Approximate values from a learned model for possibly hypothetical materials.

With ML-r2SCAN, we obtain for CaI₆Sr₂Tc(101̄3) surface in P3̄m1, #164 an E_surf of 0.1 J m⁻².
Calculations on S₇Sb₄Tl₂(001) surface in C2/c, #15 with ML-r2SCAN+rVV10 yield an E_vac − E_VBM of 5.5 eV.
Calculations on InUF3 in P21/c with ML-r2SCAN yield a predicted band gap of 0.0 eV.
With ML-DD-RSH-CAM, we obtain for a missing silicon atom in S₂Se₂SiSr₂ in P2₁/m, #11 (remark: further charges may be stable) a (1−/0) level relative to the valence band maximum of 2.0 eV.